Values estimated by a neural network for materials that may not exist (not first-principles results).

Task: estimate the ML-r²SCAN+rVV10 result for TiTa2S4 in C2/m (remark: without LO-TO splitting).
Answer: maximum zone-center phonon frequency (no LO-TO splitting) 397 cm^-1

Task: estimate the ML-HSE06 on a learned potential's paths result for vacancy-mediated O self-diffusion in TiRuSr2O6 in I4/m (ion charge: -2, path: the easiest).
Answer: activation barrier for hopping 1.2 eV